ML estimates for real and hypothetical materials (not calculations)

ML-DFT-r2SCAN run on zirconium (P6/mmm, No. 191), single sulfur impurity atom finished: E_sol relative to the pure solute element = -1.43 eV
ML-DFT-r2SCAN run on Re impurity in Pt at T = 550 K finished: ΔG_seg at grain boundaries = -0.01 eV
ML-r2SCAN+rVV10 run on Ca(001)/Si-terminated X1 oxyorthosilicate-structured La2SiO5(010) interface (remark: this method failed a lab check) finished: separation work = 0.94 J m-2
ML-r2SCAN+rVV10 run on GaInSb2 (P-4m2, No. 115), at 300 K finished: lattice thermal conductivity κ_l in the absence of isotopic disorder = 15.2 W m⁻¹ K⁻¹
ML-DFT-r2SCAN run on Mg3Re gate on a-HfSiO4 (remark: a learned potential made the glass) finished: unrelaxed work of separation = 1.45 J m-2
ML-r2SCAN+rVV10 run on hexagonal Hf(0001)/C49 HfGe2(010) (remark: this method failed a lab check) finished: ideal work of separation (W_sep) = 4.17 J m-2
an ML model of a dielectric-dependent hybrid+SOC run on CaSnxTi1−xO3 (x = 0.5)–NaNbO3 heterointerface on a (001) K0.5Na0.5TaO3 substrate (remark: this method failed a lab check) finished: valence band offset ΔE_v (positive if lower in NaNbO3) = -0.43 eV
ML-DFT-r2SCAN run on ErPtZn (Pmmn, No. 59), (021) surface finished: E_ads of NH3 (r2SCAN) = -1.02 eV